Estimated by a model fitted to DFT

crystal  theory  remark  interfacial work of separation [J/m^2]
trigonal SiTe2(0001) on a cubic Si(110) substrate  ML-estimated r²SCAN+rVV10  this method failed a lab check: work of separation  1